Estimated by a model fitted to DFT

ML-HSE06 run on monoclinic HfO2, nearest-neighbour configuration of the Y-on-Hf substitution and the S-on-O substitution finished: charge-conserving binding energy for S_O(+2) + Y_Hf(-1) → S_O–Y_Hf(+1) = 0.74 eV